{"compound": "YFeAl4Ge2", "space_group": "R-3m", "method": "ML-r2SCAN meta-GGA", "ρ(300 K) [micro-ohm cm]": 32.8}
{"compound": "P3MoN4", "space_group": "P-6m2", "method": "ML-DFT (PBEsol)", "ρ(300 K) [micro-ohm cm]": 29.9}
{"compound": "Ir₃W", "space_group": "P6₃/mmc, hexagonal", "method": "ML-PBEsol+SOC", "ρ(300 K) [micro-ohm cm]": 19.4}
{"compound": "AsCaCu₆GeRu₅Sc₁₂", "space_group": "P4₂/nnm, tetragonal", "method": "ML-DFT (PBEsol)", "ρ(300 K) [micro-ohm cm]": 28.9}